These calculated values have been blurred a little, so none is exact

approximate HSE06 predicts that the O-on-N substitution and one H atom in an interstitial position on neighbouring sites in wurtzite AlN has a binding energy for E_F pinned at mid-gap of -0.17 eV.